Crystal & Symmetry & System & Method & Remark & Result \\
\hline
Bi3Ba12S4O2 & #63 & - & ML-r2SCAN+rVV10 & without LO-TO splitting & highest-frequency Γ mode without LO–TO splitting 314 cm^-1 \\
Ge10Se90 glass & - & - & ML-r2SCAN+D3 & a learned potential made the glass & estimated bandgap without tail states 1.70 eV \\
SrSnO3/La0.5Bi0.5InO3 on K0.5Na0.5TaO3(001) & - & - & an ML model of a dielectric-dependent hybrid + spin-orbit coupling & this method failed a lab check & VBO (SrSnO3 relative to La0.5Bi0.5InO3) -1.54 eV \\
RaCu6Ge2O11 & P21 & - & ML-DFT-HSE06 & - & estimated energy gap 3.26 eV \\
NiCrSb (100) & #216 & - & ML-DFT-r2SCAN & - & work function Φ 4.04 eV \\
CdZn3Se4 & P-43m & Fe on Zn's site & ML-DD-RSH-CAM & further charges may be stable & (1+/0) donor level above the valence band 0.85 eV \\
Nb2O5(111) on an AlWO4(20-1) substrate & - & - & ML-r2SCAN+rVV10 & this method failed a lab check & separation work 0.94 J/m^2 \\
AlAs0.875P0.125/In0.5Al0.5P on Ge(110) & - & - & ML-HSE06 + spin-orbit coupling & this method failed a lab check & CBO (In0.5Al0.5P relative to AlAs0.875P0.125) 0.05 eV \\